# Surrogate-model predictions for possibly hypothetical materials

Task: estimate the ML-r²SCAN result for Mn2 Ti3 [C2/m, #12].
Answer: square root of the mean-square Fermi velocity 2.11 ×10⁵ m/s

Q: What does ML-r²SCAN give for YFe2CuB [I4mm]?
A: The square root of the mean-square Fermi velocity is 2.82 ×10⁵ m/s.